Estimated by a model fitted to DFT

P63/mmc Ti2InN(0001) on R-3m LaCuO2(11-20)
functional: surrogate r2SCAN+rVV10
remark: this method failed a lab check: work of separation
work of separation: 2.1 J/m²

InTe(111)/Ti5Si3(0001)
functional: surrogate r2SCAN+rVV10
work of separation: 2.6 J/m²

TiSi2(001) (Fddd)/NbAu2(10-10)
functional: surrogate r2SCAN+rVV10
work of separation: 4.2 J/m²

TiTe2(0001)/CuPN2(110)
functional: surrogate r2SCAN+rVV10
remark: this method failed a lab check: work of separation
work of separation: 0.5 J/m²

NbTe4(111)/NaBiO3(0001)
functional: surrogate r2SCAN+rVV10
remark: this method failed a lab check: work of separation
work of separation: 0.3 J/m²

P-3m1 CaMg2N2(0001) on I4/mmm OsAl2(101)
functional: surrogate r2SCAN+rVV10
work of separation: 2 J/m²

F-43m BP(100) on Fm-3m PbTe(100)
functional: surrogate r2SCAN+rVV10
work of separation: 1.6 J/m²

SrPd2(110)/CuInS2(110)
functional: surrogate r2SCAN+rVV10
remark: this method failed a lab check: work of separation
work of separation: 1.7 J/m²